Q: What does ML-r2SCAN meta-GGA give for TaRhAg2 in #59?
A: The predicted band gap is 0.00 eV.

Q: What does ML-r2SCAN meta-GGA give for CaRh4P3 in #123?
A: The predicted band gap is 0.00 eV.

Task: estimate the ML-r2SCAN meta-GGA result for Ga5Sn2BiO6F12 in #65.
Answer: predicted band gap 2.15 eV

Task: estimate the ML-r2SCANh result for ordered Sr0.125Ca0.875Gd2O4 in #148.
Answer: predicted band gap 4.93 eV

Q: What does ML-r2SCAN+rVV10 give for Cs2F in #115?
A: The predicted band gap is 0.00 eV.

Q: What does ML-r2SCAN meta-GGA give for Pr4NS3Cl3 in #186 (remark: 4f levels left out)?
A: The predicted band gap is 3.31 eV.

Task: estimate the ML-r2SCAN meta-GGA result for NdBiTe in #129 (remark: 4f levels left out).
Answer: predicted band gap 0.00 eV

Task: estimate the ML-r2SCAN meta-GGA result for Zr8C5 in #12.
Answer: predicted band gap 0.00 eV